Machine-learning estimates, not calculations

| Compound | Functional | Remark | Work of separation [J/m²] |
|---|---|---|---|
| TaB(010) [Cmcm] on NaI(100) [Fm-3m] | estimated r2SCAN+rVV10 | this method failed a lab check: work of separation | 0.8 |
| LaMg2(100) [Fd-3m] on NdPt2(100) [Fd-3m] | estimated r2SCAN+rVV10 | - | 2.91 |
| Co(10-10) [P6_3/mmc] on WN(0001) [P-6m2] | estimated r2SCAN+rVV10 | - | 5.85 |
| Sb2Se3(101) [Pnma] on LaOF(001) [P4/nmm] | estimated r2SCAN+rVV10 | - | 0.47 |
| P21/c Pd7Se2(001) on Pnma CaSnO3(010) | estimated r2SCAN+rVV10 | this method failed a lab check: work of separation | 1.63 |
| HgCdO2(010) [C2/m] on KZnF3(110) [Pm-3m] | estimated r2SCAN+rVV10 | - | 0.82 |
| PaAs(100) [Fm-3m] on Nb5Te4(100) [I4/m] | estimated r2SCAN+rVV10 | - | 0.4 |
| B(11-20) [R-3m] on BaS3(001) [P-42_1m] | estimated r2SCAN+rVV10 | - | 1.68 |
| Re(0001) [P6_3/mmc] on BaMoO3(100) [Pm-3m] | estimated r2SCAN+rVV10 | - | 2.79 |
| LaCuO2(11-20) [R-3m] on Bi2O2Se(112) [I4/mmm] | estimated r2SCAN+rVV10 | - | 0.8 |
| Zr5Si3(0001) [P6_3/mcm] on Ti2AlN(0001) [P6_3/mmc] | estimated r2SCAN+rVV10 | - | 4.26 |
| WC(10-10) [P-6m2] on Ca2SiO4(100) [Pnma] | estimated r2SCAN+rVV10 | this method failed a lab check: work of separation | 0.65 |